Please note that all values here are machine-learned estimates of the indicated method's results, not actual calculations or measurements. Some random noise has been added.

The ML-estimated r2SCAN prediction for the separation energy per unit area (after relaxation, impurity kept on the side that minimizes the energy) of an interface holding 3.9 atoms/nm² of N between Au(111) and corundum-type Ga2O3(11-20) (remark: not checked against measurements) is 0.10 J/m².
When Ti on a host lattice site with H substituting for Ge as its nearest neighbour in Ge (Fd-3m) is treated with ML-estimated HSE06, the complex binding energy (sum of the two neutral formation energies minus that of the neutral pair) is about 1.78 eV.
The entry for interstitial Al with the Ti_Zn substitutional defect as its nearest neighbour in zinc-blende ZnS records the ML-estimated HSE06 defect binding energy (pair and separate parts all uncharged, positive means bound) as 1.4 eV.
For the Au interstitial where ZrIr2 meets Si(001) (remark: an idealized interface), the segregation energy (best interface site versus semiconductor bulk, negative values favour pile-up) expected from ML-estimated r2SCAN is -2.1 eV.
What does ML-estimated HSE06 give for the total binding energy (neutral cluster relative to all its separate neutral parts, positive if bound) of the vacancy-dopant cluster Be2CV in Si? 3.6 eV.
